Properties predicted by machine learning for materials that may not exist (not simulated directly).

[ML-r²SCAN] a-SiO2 with a Cu3Mg metal gate (remark: a learned potential made the glass; this method failed a lab check): effective work function = 3.56 eV
[ML-HSE06 + spin-orbit coupling] InGaAs (In content 31.25%)/GaAs heterojunction on a (110) InP substrate (remark: this method failed a lab check): conduction band offset ΔE_c (positive if lower in the first layer) = 0.07 eV
[ML-HSE06] SrCuAlSe3 in P6_3/m, No. 176: electronic contribution to the dielectric constant = 5.72
[ML-r2SCAN+rVV10] P21/m ZrTe3(10-1) on P-3m1 Sm2O2S(0001) (remark: this method failed a lab check): ideal work of separation (W_sep) = 0.44 J m⁻²
[ML-r2SCAN+rVV10 with HSE06 band edges] Cmc21 Ag2GeS3(100) on P63/mmc InGaO3(0001): valence band offset ΔE_v (positive if lower in the substrate) = 2.13 eV
[an ML model of the study of adsorption in HSE06 (starting from r2SCAN's structures)] YNiCu2 in R3m, (11-23) surface: energy of oxygen adsorption with the Heyd–Scuseria–Ernzerhof (HSE06) functional = -1.77 eV
[ML-r²SCAN] a-Si30.8Hf7.7O30.8N30.8 (remark: a learned potential made the glass): static dielectric constant = 8.7
[ML-r2SCAN+rVV10] MgCl2 in P42/mnm: estimated bandgap = 5.88 eV